Estimates for ideal, clean interfaces

a ZnV2O6(10-1)/AuI(001) junction was studied in ML-estimated r2SCAN+rVV10, where its work of separation equals 0.2 J/m².

Within ML-estimated r2SCAN+rVV10, a Ru(0001)/CoSi2(110) junction is found to have a work of separation of 4.7 J/m².

Within ML-estimated r2SCAN+rVV10, Cu(001) on KBr(110) (rock salt structure) (remark: this method failed a lab check: a work of adhesion's change between two substrates) is found to have a work of separation of 0.5 J/m².

Within ML-estimated r2SCAN+rVV10, a Tb(0001)/4H SiC(10-10) junction (remark: this method failed a lab check: work of separation) is found to have a work of separation of 4 J/m².

Within ML-estimated r2SCAN+rVV10, a tetragonal BaTiO3(110)/InS(101) junction is found to have a work of separation of 0.7 J/m².

Within ML-estimated r2SCAN+rVV10, a ZrRu(110)/MnF2(110) junction (remark: this method failed a lab check: work of separation) is found to have a work of separation of 1.9 J/m².

a ZrSi(001)/BaAg5(0001) junction was studied in ML-estimated r2SCAN+rVV10, where its work of separation equals 2 J/m².

Within ML-estimated r2SCAN+rVV10, P-3m1 TiTe2(0001) on P63/mmc AuSn(10-11) is found to have a work of separation of 0.7 J/m².

Within ML-estimated r2SCAN+rVV10, P6/mmm HfB2(11-20) on Fm-3m Ag(100) is found to have a work of separation of 2.8 J/m².

Re(0001) on a CrB-type NbB(111) substrate was studied in ML-estimated r2SCAN+rVV10 (remark: this method has passed no lab check, and failed one on pairs that react), where its work of separation equals 5.1 J/m².

Within ML-estimated r2SCAN+rVV10, an Al(111)/NaN3(01-12) junction (remark: this method failed a lab check: work of separation) is found to have a work of separation of 0.3 J/m².

a CdSnP2(110)/ZnGeAs2(101) junction was studied in ML-estimated r2SCAN+rVV10, where its work of separation equals 1 J/m².